Estimated by a model fitted to DFT

When diffusing Ru interstitials, q = +2 in Al2O3 [C2/m] (θ-phase) is calculated with ML-predicted HSE06, the hopping barrier for long-range diffusion is 1.15 eV.

We ran surrogate r2SCAN on mobile interstitial Co carrying total charge +2 in TiO2 (anatase) and found that its kinetic barrier to long-range diffusion is 0.83 eV.

We ran estimated r2SCAN on interstitial vanadium diffusion in ordered zinc-blende Si0.5Ge0.5 (+1 charge state) and found that its migration barrier is 1.11 eV.

We ran estimated HSE06 on Sr atom at an interstitial site with charge +2 in bulk 2H-WSe2 and found that its migration barrier is 1.57 eV.

We ran ML-predicted r2SCAN on migration of interstitial Be in GaP [F-43m] (zinc-blende, charge +2) and found that its long-range migration barrier is 0.88 eV.

When Ag_int^0 in C (diamond-cubic) is calculated with ML-predicted r2SCAN, the hopping barrier for long-range diffusion is 1.86 eV.

We ran estimated r2SCAN on Re migration by the vacancy mechanism in TiC [Fm-3m] (rock-salt, on C's site, paired with a vacancy of C) and found that its kinetic barrier to long-range diffusion is 4.43 eV.

We ran ML-estimated r2SCAN on migration of interstitial iron in ZnO [P63mc] (wurtzite, charge +1) and found that its migration barrier is 0.46 eV.

We ran ML-estimated r2SCAN on W migration by the interstitial mechanism in SnO [P4/nmm] (tetragonal, charge +6) and found that its kinetic barrier to long-range diffusion is 1.58 eV.

We ran estimated HSE06 on Sn_Cd with a neighbouring V_Cd in charge state -2 in CdTe [F-43m] (zinc-blende) and found that its hopping barrier for long-range diffusion is 1.43 eV.

When Ti migration by the vacancy mechanism in SiC [F-43m] (3C, on Si's site, paired with a vacancy of Si, charge +2) is calculated with surrogate r2SCAN, the activation energy for migration is 5.78 eV.

We ran ML-estimated r2SCAN on the +1 state of N_int in zinc-blende AlAs and found that its long-range migration barrier is 1.71 eV.

We ran surrogate HSE06 on the W interstitial carrying total charge +1 in Ga2O3 [C2/m] (β-phase) and found that its kinetic barrier to long-range diffusion is 0.86 eV.

We ran surrogate r2SCAN on Sr(Y) diffusing via V(Y) carrying total charge -4 in rhombohedral YOF and found that its hopping barrier for long-range diffusion is 2.9 eV.

When Au in interstitial configuration, q = -1 in ZnTe [F-43m] (zinc-blende) is calculated with ML-estimated r2SCAN, the migration barrier is 0.72 eV.

When interstitial Au atoms in charge state -1 in BN (zinc-blende) is calculated with surrogate r2SCAN, the activation energy for migration is 2.8 eV.

We ran ML-predicted r2SCAN on B migration by the interstitial mechanism in Y3Al5O12 [Ia-3d] (garnet, charge -1) and found that its hopping barrier for long-range diffusion is 1.26 eV.

When mobile interstitial H in NiSi (orthorhombic) is calculated with ML-predicted r2SCAN, the hopping barrier for long-range diffusion is 0.53 eV.

When the interstitial Be atom in the +2 charge state in zircon, ZrSiO4 is calculated with surrogate r2SCAN, the kinetic barrier to long-range diffusion is 0.41 eV.

When C_O + V_O complex carrying total charge +2 in HfSiO4 (zircon-type) is calculated with estimated r2SCAN, the diffusion barrier is 2.27 eV.

When migration of interstitial Fe in BeO [P63mc] (wurtzite, charge +1) is calculated with estimated r2SCAN, the energy barrier for diffusion (excluding formation) is 1 eV.

When the -1 state of Cl(F) diffusing via V(F) in CaF2 (fluorite-type) is calculated with estimated HSE06, the migration barrier is 3.24 eV.

When diffusing S interstitials in the +1 charge state in ZnSe [F-43m] (zinc-blende) is calculated with ML-estimated HSE06, the migration barrier is 0.74 eV.

When Cu in interstitial configuration in the +1 charge state in HfZrO4 (ordered ferroelectric) is calculated with surrogate r2SCAN, the hopping barrier for long-range diffusion is 1.16 eV.

When Zn(i), q = 0 in ZrO2 (monoclinic) is calculated with ML-HSE06, the migration enthalpy is 2.2 eV.

We ran ML-predicted HSE06 on Ga migration by the vacancy mechanism in GeO2 [P3121] (α-quartz, on O's site, paired with a vacancy of O, charge -1) and found that its migration enthalpy is 3.29 eV.

When Ge(Zn) diffusing via V(Zn) in the -2 charge state in ZnS [F-43m] (zinc-blende) is calculated with ML-predicted r2SCAN, the activation energy for migration is 1.55 eV.

We ran ML-estimated r2SCAN on migration of interstitial nitrogen in Si [Fd-3m] (diamond-cubic, charge 0) and found that its long-range migration barrier is 1.06 eV.

We ran ML-r2SCAN on interstitial Mo in charge state +1 in In2O3 [Ia-3] (bixbyite) and found that its diffusion barrier is 1.38 eV.

When Zn_Zr + V_Zr complex in ZrN (rock-salt) is calculated with ML-r2SCAN, the migration energy is 3.42 eV.

We ran ML-estimated HSE on interstitial vanadium diffusion in lanthanum aluminum oxide (LaAlO3) [R-3c, No. 167] (rhombohedral, doubly positive) and found that its migration barrier is 2.02 eV.

We ran ML-predicted r2SCAN on the interstitial He atom in rock-salt TiN and found that its long-range migration barrier is 0.89 eV.